Values estimated by a neural network for possibly hypothetical materials (not simulated directly).

| compound | functional | valence band offset ΔEv (positive if lower in FeSi) [eV] |
|---|---|---|
| MgAl2C2(10-11)/FeSi(100) heterostructure | ML-r2SCAN+rVV10 with HSE06 band edges | -0.02 |